Estimates, from a fitted model

# ML-estimated thermal conductivity k [W m⁻¹ K⁻¹]; ML-estimated Debye temperature θ_D [kelvins]; ML-estimated formation enthalpy [eV/atom]; ML-estimated bulk modulus [GPa]; ML-estimated coefficient of thermal expansion [10⁻⁶/K]
As2Co2Cs (I4/mmm): 9.4 246 -0.41 46.4 18.9
GdIO: 2.73 199 -2.96 38.1 16.5
I₆SeTl₂: 0.433 104 -0.26 16.9 36.6
NaN: 8.9 387 -0.09 31.9 34.0
Sc2GaSb3: 16.5 280 -0.76 69 13.5
CeZn₂As₂: 2.50 268 -0.80 70 14.4
lithium chlorate: 1.71 352 -0.78 27.4 44.1
Cd₃Se₂S (Cc): 4.76 193 -0.75 56 4.0
DyTmTe₃ (Pnma): 0.86 189 -1.55 49.3 13.2
Ba₈Cs₂P₆Te₂Si: 0.60 171 -1.24 27.9 16.8
TlOs₄As₁₂: 3.95 327 -0.25 144 8.2
BaLa₂GeS₆: 0.93 272 -1.92 54 12.8
CrNi2P2: 9.1 401 -0.58 162 12.2
Zr₀.₈Y₀.₂O₁.₉₂₆: 2.09 555 -3.81 172 9.0
KP₂Ni₂: 18.2 283 -0.58 45.7 23.3
Zn2Ru: 28.8 362 -0.16 152 12.9
MnGaTi₂: 14.3 385 -0.41 127 12.3
NdOSbGe₂: 7.2 236 -1.27 69 13.0
Mg₀.₅Sr₀.₅Cl₂: 1.29 245 -2.54 32.0 22.0
Li₃YP₂: 3.83 514 -1.16 56 16.5
LaGa: 6.2 248 -0.66 54 12.7
Cd₂Ge: 12.1 231 0.01 59 18.5
Al₄Tl₈Se₇S₆: 0.483 152 -0.67 26.8 14.3
La₂InNi: 4.02 177 -0.47 50.1 13.7